Estimated by a model fitted to DFT

formula, method, remark, result
orthorhombic CaAg(111)/monoclinic molybdenum dioxide (101̄) junction, surrogate r²SCAN+rVV10, -, separation work 1.91 J/m^2
cubic ZrMo₂(111)/cubic magnesium selenide (100) junction, surrogate r²SCAN+rVV10, this method failed a lab check: work of separation, separation work 1.79 J/m^2
tetragonal indium(110)/monoclinic zirconia(110) junction, surrogate r²SCAN+rVV10, this method failed a lab check: work of separation, separation work 0.74 J/m^2
cubic scandium monosulfide (100)/cubic zinc sulfide (100) junction, surrogate r²SCAN+rVV10, this method failed a lab check: work of separation, separation work 1.19 J/m^2
tetragonal Pt₃Ge(112)/rhombohedral lanthanum aluminate (101̄4) junction, surrogate r²SCAN+rVV10, this method failed a lab check: work of separation, separation work 1.52 J/m^2
P-62m TaN(10-10) on R-3c Cr2O3(0001), surrogate r²SCAN+rVV10, this method failed a lab check: work of separation, separation work 3.39 J/m^2
hexagonal yttrium diboride (101̄1)/orthorhombic nickel monoboride (010) junction, surrogate r²SCAN+rVV10, -, separation work 2.8 J/m^2
C2/m CuAl(001) on C2/m Ni3Sn4(001), surrogate r²SCAN+rVV10, -, separation work 2.94 J/m^2
R-3 Mo3Te4(10-11) on Fm-3m Cs2PtCl6(100), surrogate r²SCAN+rVV10, this method failed a lab check: work of separation, separation work 0.35 J/m^2
cubic thorium monotelluride (110)/monoclinic copper germanium selenide (010) junction, surrogate r²SCAN+rVV10, this method failed a lab check: work of separation, separation work 1.86 J/m^2
Ti-terminated 312 MAX-type titanium silicon carbide (0001)/zinc(0001) interface, surrogate r²SCAN+rVV10, "this method has passed no lab check, and failed one on pairs that react", ideal work of separation (W_sep) 3.41 J/m^2
orthorhombic SrSn(010)/cubic TmTl(100) junction, surrogate r²SCAN+rVV10, -, separation work 1.32 J/m^2
Al(001) on MoC(10−11) (tungsten carbide structure), surrogate r²SCAN+rVV10, "this method has passed no lab check, and failed one on pairs that react", ideal work of separation (W_sep) 3.36 J/m^2
trigonal discandium carbide (0001)/tetragonal tungsten disilicide (001) junction, surrogate r²SCAN+rVV10, -, separation work 3.69 J/m^2
I41md NbP(001) on Im-3m Na(100), surrogate r²SCAN+rVV10, -, separation work 1.29 J/m^2
orthorhombic silicon diselenide (010)/tetragonal AlGaAs₂(100) [zincblende (110)] junction, surrogate r²SCAN+rVV10, -, separation work 0.2 J/m^2